Learned estimates of DFT results for materials that may not exist.

formula, space group, functional, result
Ca13Be3Ga2 (10-10) surface, P-6m2, "ML-BEEF-vdW, on RPBE's structures", adsorption energy of OOH by BEEF-vdW 1.07 eV
SrBe2Al3InP6 (0001) surface, P-3m1, ML-RPBE, adsorption energy of H by RPBE 0.34 eV